Estimates, from a fitted model

# ML-estimated melting temperature [K]; ML-estimated formation enthalpy [eV per atom]; ML-estimated Debye temperature [K]; ML-estimated coefficient of thermal conductivity [W/(m K)]; ML-estimated highest zone-center phonon frequency [meV]
Fe3Cl7 | 812 -1.2 215 2.55 42.0
FeTi2 | 1614 -0.16 432 19.7 37.9
Zn0.9Fe0.1Ga2S4 | 1471 -1.0 328 4.06 46.1
Rb2HfCl6 | 1057 -2.3 161 0.88 40.3
ZrZnF6 | 1024 -3.5 311 2.67 79.9
Na2ZnSnS4 | 1094 -1.0 226 1.94 47.2
LuI3O9 | 894 -1.0 236 1.21 101
Li2SeI6 | 564 -0.58 131 0.63 32.3